# Surrogate-model predictions for real and hypothetical materials (not simulated directly)

Calculations on CuInSeS(11-20) [P3m1, No. 156] with ML-DFT-r2SCAN yield a surface energy of 0.38 J/m².